| Compound | Space group | Case | Method | Result |
|---|---|---|---|---|
| B4Ba2Pd3Sc | Ia-3 | - | ML-r2SCAN | bulk modulus 81 GPa |
| AlHfBO5 | P4/nmm | (001) surface, from the bulk band edges | ML-HSE06 | ionization potential 8.7 eV |